Estimates from a network trained on simulations for possibly hypothetical materials

Cd0.9375Mg0.0625S0.1875Se0.6875Te0.125/GaAs0.1875Sb0.8125 on In0.25Al0.75As0.5Sb0.5(001)
functional: ML-HSE06 + spin-orbit coupling
remark: this method failed a lab check
valence band offset of Cd0.9375Mg0.0625S0.1875Se0.6875Te0.125 with respect to GaAs0.1875Sb0.8125: -1.26 eV

GaP0.375Sb0.625–Cd0.4375Mg0.5625Se heterointerface on Zn0.25Cd0.75Se(001)
functional: ML-HSE06 + spin-orbit coupling
remark: this method failed a lab check
valence band offset of GaP0.375Sb0.625 with respect to Cd0.4375Mg0.5625Se: 1.75 eV

In0.625Al0.375As0.75Sb0.25–GaSb heterointerface on InAs(001)
functional: ML-HSE06 + spin-orbit coupling
remark: this method failed a lab check
valence band offset of In0.625Al0.375As0.75Sb0.25 with respect to GaSb: -0.53 eV

In0.25Al0.375Ga0.375Sb–GaSb heterointerface on GaSb(001)
functional: ML-HSE06 + spin-orbit coupling
remark: this method failed a lab check
valence band offset of In0.25Al0.375Ga0.375Sb with respect to GaSb: -0.08 eV

Hg0.5625Cd0.3125Mg0.125S0.375Se0.625–In0.8125Al0.0625Ga0.125As heterointerface on GaAs(001)
functional: ML-HSE06 + spin-orbit coupling
remark: this method failed a lab check
valence band offset of Hg0.5625Cd0.3125Mg0.125S0.375Se0.625 with respect to In0.8125Al0.0625Ga0.125As: -0.66 eV

In0.75Al0.25As–AlAs0.5Sb0.5 heterointerface on InAs0.875P0.125(001)
functional: ML-HSE06 + spin-orbit coupling
remark: this method failed a lab check
valence band offset of In0.75Al0.25As with respect to AlAs0.5Sb0.5: -0.09 eV

InAs–GaAs0.5625Sb0.4375 heterointerface on InP(001)
functional: ML-HSE06 + spin-orbit coupling
remark: this method failed a lab check
valence band offset of InAs with respect to GaAs0.5625Sb0.4375: -0.21 eV

GaAs/Al0.1875Ga0.8125Sb on GaSb(001)
functional: ML-HSE06 + spin-orbit coupling
remark: this method failed a lab check
valence band offset of GaAs with respect to Al0.1875Ga0.8125Sb: -0.16 eV